Properties predicted by machine learning for materials that may not exist (not calculations):

Calculations on MgHfZr4N6 in P-3m1, trigonal with ML-r2SCAN, quasi-harmonic to first order yield a mean linear thermal expansion at 300 K by r2SCAN of 7.4 10⁻⁶/K.

With ML-HSE06+SOC, we obtain for GaAs1−xPx (x = 0.375)/In0.1875Al0.5625Ga0.25As, strained to GaAs (001) (remark: this method failed a lab check) a hole barrier from the first layer into the second of 0.13 eV.

Calculations on a Co substitutional on Mg in dolomite-type MgSn(BO3)2 with ML-DFT-HSE06 (remark: further charges may be stable) yield a transition level above valence band (0/-1) of 5.17 eV.

With ML-HSE06+D3, we obtain for a neutral Se vacancy in WMoSe4 in Pm (Se-rich) a formation energy of 3.04 eV.